Surrogate-model predictions

SiC (No. 216), Y hopping between interstitial positions, 3C, singly positive by estimated r²SCAN -> migration barrier 2.05 eV
InP, Al hopping between interstitial positions, singly positive by ML-predicted HSE -> migration barrier 1.2 eV
Si2N2O (No. 36), Fe hopping between interstitial positions, orthorhombic, singly positive by estimated HSE -> migration barrier 0.45 eV
BeO (No. 186), P hopping between interstitial positions, wurtzite, singly negative by ML-predicted r²SCAN -> migration barrier 1.52 eV
YF3 (Pnma), Pt migration by the interstitial mechanism, orthorhombic, charge +2 by ML-estimated HSE -> migration barrier 1.98 eV
ZnSe, C hopping between interstitial positions, doubly positive by estimated r²SCAN -> migration barrier 0.99 eV
GaSb (F-43m), Zr migration by the vacancy mechanism, zinc-blende, on Ga's site, paired with a vacancy of Ga, charge +1 by surrogate r²SCAN -> migration barrier 1.87 eV
Si3N4 (P63/m), As migration by the vacancy mechanism, β-phase, on N's site, paired with a vacancy of N, charge +3 by ML-predicted r²SCAN -> migration barrier 3.92 eV
HfO2 (No. 14), C hopping between interstitial positions, monoclinic, doubly positive by ML-predicted r²SCAN -> migration barrier 1.37 eV
Al2O3 (C2/m), As migration by the interstitial mechanism, θ-phase, charge +5 by estimated r²SCAN -> migration barrier 2.18 eV
Sc2O3 (No. 206), Fe hopping between interstitial positions, bixbyite, doubly positive by ML-predicted r²SCAN -> migration barrier 1.43 eV
LiTaO3 (No. 161), diffusion of O-site Te via O vacancies, rhombohedral, net charge 0 by ML-estimated HSE -> migration barrier 3.8 eV
TaN (P-6m2), W migration by the vacancy mechanism, WC-type, on N's site, paired with a vacancy of N by surrogate r²SCAN -> migration barrier 4.88 eV
SiO2 (No. 154), Be hopping between interstitial positions, α-quartz, net charge 0 by ML-r²SCAN -> migration barrier 1.4 eV
ZnTe, diffusion of Te-site C via Te vacancies, doubly negative by ML-estimated r²SCAN -> migration barrier 2.15 eV
Y3Al5O12 (No. 230), Br hopping between interstitial positions, garnet, singly positive by ML-HSE -> migration barrier 0.77 eV
CdTe, diffusion of Cd-site Ge via Cd vacancies, net charge 0 by ML-predicted r²SCAN -> migration barrier 1.77 eV
NiSi (No. 62), diffusion of Si-site H via Si vacancies, orthorhombic by estimated r²SCAN -> migration barrier 1.3 eV
Y2O3 (No. 206), Au hopping between interstitial positions, bixbyite, triply positive by estimated r²SCAN -> migration barrier 1.48 eV
ordered In0.5Ga0.5As (No. 115), Mo hopping between interstitial positions, ordered zinc-blende, net charge +4 by surrogate HSE -> migration barrier 1.54 eV
SnO2 (No. 136), diffusion of Sn-site Fe via Sn vacancies, rutile, net charge -4 by ML-HSE -> migration barrier 2.64 eV
TiO2 (No. 141), Cl hopping between interstitial positions, anatase, triply positive by ML-r²SCAN -> migration barrier 1.48 eV
ZnO, N hopping between interstitial positions, triply positive by ML-estimated HSE -> migration barrier 1.46 eV
CaF2 (No. 225), diffusion of Ca-site Nb via Ca vacancies, fluorite-type, singly positive by estimated r²SCAN -> migration barrier 2.9 eV